- β-Al<sub>1.5</sub>Ga<sub>0.5</sub>O<sub>3</sub>/β-Al<sub>0.5</sub>In<sub>0.25</sub>Ga<sub>1.25</sub>O<sub>3</sub> heterojunction on β-Al<sub>0.75</sub>In<sub>0.25</sub>GaO<sub>3</sub>(010): an ML model of a dielectric-dependent hybrid + spin-orbit coupling (remark: this method failed a lab check) valence band offset (β-Al<sub>1.5</sub>Ga<sub>0.5</sub>O<sub>3</sub> relative to β-Al<sub>0.5</sub>In<sub>0.25</sub>Ga<sub>1.25</sub>O<sub>3</sub>) -0.24 eV